Surrogate-model predictions for materials that may not exist.

ML-r2SCAN+rVV10 predicts that triclinic C<sub>2</sub>H<sub>6</sub>N<sub>8</sub>O<sub>3</sub> [P-1, #2] has a hole eff. mass of 9.6 mₑ.